## V$_{6}$FeIr [No. 65]
ML-r²SCAN results
free-carrier plasma frequency: 4.3 eV